crystalline VWN2 on an amorphous ZrO2 substrate, interfacial oxygen 4.5 nm⁻² | ML-r2SCAN meta-GGA (remark: a learned potential made the glass; this method failed a lab check) | effective work function 4.8 eV
crystalline HfZr on amorphous Al2O3 | ML-r2SCAN meta-GGA (remark: a learned potential made the glass; this method failed a lab check) | effective work function 3.6 eV
Cr3Ru on an amorphous SiO2 substrate | ML-r2SCAN meta-GGA (remark: a learned potential made the glass; this method failed a lab check) | effective work function 4.1 eV
MnTa on an amorphous ZrO2 substrate | ML-r2SCAN meta-GGA (remark: a learned potential made the glass; this method failed a lab check) | effective work function 4.0 eV
W3Al on an amorphous SiO2 substrate | ML-r2SCAN meta-GGA (remark: a learned potential made the glass; this method failed a lab check) | effective work function 4.1 eV
Mg3Sn on amorphous ZrO2 | ML-r2SCAN meta-GGA (remark: a learned potential made the glass; this method failed a lab check) | effective work function 3.5 eV
Bi3Ir on amorphous ZrO2 | ML-r2SCAN meta-GGA (remark: a learned potential made the glass; this method failed a lab check) | effective work function 4.3 eV
Nb3Mo on an amorphous HfO2 substrate | ML-r2SCAN meta-GGA (remark: a learned potential made the glass; this method failed a lab check) | effective work function 3.8 eV